Calculated results with some random noise added

monoclinic ZrO2, C-on-O substitution and Nb at a site normally held by Zr on neighbouring sites / approximate HSE06 / association energy for C_O(+2) + Nb_Zr(+1) → C_O–Nb_Zr(+3) 0.89 eV
alpha-Al2O3, Mg_Al-Si_Al complex / approximate HSE06 / binding energy of the pair in charge state 0 0.76 eV
zinc-blende InP, vacancy on the In sublattice next to the S_P substitutional defect / approximate HSE06 (remark: S_P–v_In can rearrange into a lower defect; v_In can rearrange into a lower defect) / binding energy (positive if they attract) (S_P(+1) + v_In(-3) → S_P–v_In(-2)) 1.58 eV
crystalline InGaZnO4, with Ga and Zn ordered in rows, single Al atom replacing Zn and an interstitial F atom on neighbouring sites / approximate HSE06 (remark: F_i can rearrange into a lower defect) / binding energy (attraction positive) for Al_Zn(+1) + F_i(-1) → Al_Zn–F_i(0) 0.93 eV